intermetallic Ba5LaPt4 (space group C2/m); ML-DFT (r2SCAN); atomic volume 38.6 A^3/atom
NaGaGeSe4 (space group I-4); ML-r²SCAN+rVV10; in-plane electron effective mass m*ab 0.82 m₀
SrZnTe2 (space group Pna21); ML-DFT (r2SCAN); largest longitudinal piezoelectric modulus d 29.4 pC/N
AuY3Os (space group Pm-3m); ML-DFT (r2SCAN); dip position in the reflection spectrum 479 nm